The following values are all machine-learning estimates of the named functional's results, rather than calculations or measurements. Some random noise has been added.

The binding energy (positive if they attract) (between neutral defects) obtained with ML-predicted HSE for fluorine at the silicon position next to scandium at the silicon position (F_Si–Sc_Si) in zinc-blende Si0.5Ge0.5 (alloy with ordered site occupancy) is 2.5 eV.
ML-predicted r²SCAN work of separation (relaxed separated slabs minus the joined interface, per unit area, with the impurity on its preferred side) for a layer of NiAl(110) on a substrate of rock salt-type ZrC(001) with 7.5e14 atoms/cm² of O sandwiched between them (remark: not checked against measurements): 0.4 J/m².
Note that the ML-predicted HSE E_bind (positive if bound) for neutral pair from neutral constituents for Br on Ge's site next to Sn on Si's site in zinc-blende SiGe (F-43m, an ordered alloy) is about 0.54 eV.
For the C-Ga pair (C(i)–Ga(Y)) in C-type Y2O3, the ML-predicted HSE binding energy of the complex for neutral pair from neutral constituents (positive if bound) is 2.24 eV.
